Surrogate-model predictions

{"formula": "monoclinic HfO2", "sg": "P21/c", "case": "K at an interstitial site and the Li_i defect side by side", "xc": "surrogate HSE06", "binding energy of the +2 complex [eV]": -0.08}
{"formula": "monoclinic ZrO2", "sg": "P21/c", "case": "Li replacing a Zr atom beside Ba in place of one Zr atom", "xc": "surrogate HSE06", "remark": "shallow levels aren't counted", "thermodynamic charge transition level (-1/-3) from the valence band [eV]": 1.92}